Machine-learning estimates, not calculations

We ran surrogate r2SCAN+rVV10 on orthorhombic Zn2SnO4 (010) [spinel (110)] on cubic NbRuSb (110) and found that its ideal work of separation (W_sep) is 2.9 J m⁻². When cubic CaSe (100) on rhombohedral Ba2PCl (10-14) is calculated with surrogate r2SCAN+rVV10, the ideal work of separation (W_sep) is 0.5 J m⁻². When cubic SrPd2 (100) on hexagonal Li3As (0001) is calculated with surrogate r2SCAN+rVV10 (remark: this method failed a lab check: work of separation), the ideal work of separation (W_sep) is 1.2 J m⁻². We ran surrogate r2SCAN+rVV10 on tetragonal Cu2CdGeTe4 (001) on cubic SnTe (100) and found that its ideal work of separation (W_sep) is 0.5 J m⁻². When rhombohedral KLaTe2 (0001) on tetragonal Mg2NF (001) is calculated with surrogate r2SCAN+rVV10, the ideal work of separation (W_sep) is 0.3 J m⁻². We ran surrogate r2SCAN+rVV10 on cubic Mo (110) on cubic RbCl (110) (remark: this method failed a lab check: work of separation) and found that its ideal work of separation (W_sep) is 0.5 J m⁻². We ran surrogate r2SCAN+rVV10 on rhombohedral TlBiS2 (0001) on tetragonal Y2Ge2O7 (100) and found that its ideal work of separation (W_sep) is 0.5 J m⁻². We ran surrogate r2SCAN+rVV10 on monoclinic Ir4Si5 (001) on cubic Yb (110) and found that its ideal work of separation (W_sep) is 2.6 J m⁻². When cubic DyNiSb (100) on cubic CsBr (110) is calculated with surrogate r2SCAN+rVV10, the ideal work of separation (W_sep) is 0.7 J m⁻². We ran surrogate r2SCAN+rVV10 on Fm-3m Ag(110) on P-3m1 Co2AlSi2(0001) and found that its ideal work of separation (W_sep) is 2 J m⁻². When TiSi2 (010) (Cmcm) on orthorhombic Pd7Se4 (100) is calculated with surrogate r2SCAN+rVV10, the ideal work of separation (W_sep) is 3.3 J m⁻². When orthorhombic PdF4 (100) on cubic LiBr (100) is calculated with surrogate r2SCAN+rVV10, the ideal work of separation (W_sep) is 0.9 J m⁻². We ran surrogate r2SCAN+rVV10 on cubic Al (100) on orthorhombic Ba2ZnSb2 (010) (remark: this method failed a lab check: work of separation) and found that its ideal work of separation (W_sep) is 0.7 J m⁻². When tetragonal Sr4As2O (101) on tetragonal SnO2 (101) is calculated with surrogate r2SCAN+rVV10, the ideal work of separation (W_sep) is 1.8 J m⁻². When cubic YB6 (111) on rhombohedral InF3 (01-12) is calculated with surrogate r2SCAN+rVV10 (remark: this method failed a lab check: work of separation), the ideal work of separation (W_sep) is 1 J m⁻². We ran surrogate r2SCAN+rVV10 on Pm-3m TiTc(111) on P63/mmc Ti(0001) and found that its ideal work of separation (W_sep) is 5.2 J m⁻².